Estimates from a network trained on simulations (not first-principles results):

We ran ML-r²SCAN+rVV10 on Au(111) bonded to ZnGa2O4(001) (spinel structure) (remark: this method failed a lab check) and found that its work of separation is 0.9 J m-2. We ran ML-DFT (r2SCAN) on amorphous SiO2/HfO2 with an oxide layer of Pm, at 10.9×10¹⁴ cations/cm² (remark: a learned potential made the glass; this method failed a lab check; the HfO2 is largely crystalline) and found that its ΔVT is -0.55 V. When Mg31Al7Ni2Ag7Sn2 (#71) is calculated with ML-DFT (r2SCAN), the plasma frequency ωp is 3.6 eV. We ran ML-r²SCAN+U on Bi2FeO5 (#1) (for T = 300 K) and found that its isotope-pure lattice thermal conductivity (LTC) is 1.7 W/m·K. We ran ML-hybrid DFT (HSE06) on interstitial H in GeO2 (P42/mnm) (remark: further charges may be stable) and found that its (+/0) defect level above the top of the valence band is 3.8 eV. When melt-quenched amorphous Te0.5Ti0.42La0.08O1.96 is calculated with ML-r²SCAN+rVV10 (remark: a learned potential made the glass), the mass per unit volume is 5.0 g/cm³. When melt-quenched amorphous As10S31Se59 is calculated with ML-r²SCAN+rVV10 (remark: a learned potential made the glass), the formation energy per atom is 0.1 eV per atom. We ran ML-DFT (r2SCAN) on Ga3MoRuRh (#71) and found that its plasma frequency ωp is 4.4 eV. When AgGaGeS4 (P1) is calculated with ML-DFT (r2SCAN), the effective mass of a hole (m*h) is 1.7 m0. We ran ML-r²SCAN+rVV10 on a (100)-oriented surface of CaTe3O8 (#84) and found that its E_surf is 0.8 J m-2. When Al0.1875Ga0.8125N/In0.125Ga0.875N on Al0.8125Ga0.1875N(0001) is calculated with ML-HSE06 + SOC (remark: this method failed a lab check), the electron barrier from Al0.1875Ga0.8125N into In0.125Ga0.875N is -0.6 eV. We ran ML-DFT (r2SCAN) on Mg2TiNbO5N (P-1) and found that its static relative permittivity is 20. We ran an ML model of a learned potential on glassy 94.2SiO2·3.2Ta2O5·2.6La2O3 and found that its density (d) is 2.7 g/cm³. We ran ML-r²SCAN+rVV10 on the Pt3Sn(111)/ML MoSi2N4 junction and found that its work per unit area to rigidly separate the interface is 0.5 J m-2. We ran ML-DFT (r2SCAN) on Ti2OsIr2Ge2 (#216) and found that its G is 90 GPa. When amorphous As56S44 is calculated with an ML model of a learned potential, the density (d) is 3.4 g/cm³.